Surrogate-model predictions

Q: What does estimated r2SCAN+rVV10 give for an Ag (001) coating on ReB$_{2}$ (11$\bar{2}$0) (remark: this method has passed no lab check, and failed one on pairs that react)?
A: The work of separation is 2.76 J/m^2.

Task: estimate the estimated r2SCAN+rVV10 result for a Sr$_{2}$SnS$_{4}$ (100) (Ama2)/HfSe$_{3}$ (10$\bar{1}$) (P2$_{1}$/m) junction.
Answer: work of separation 0.45 J/m^2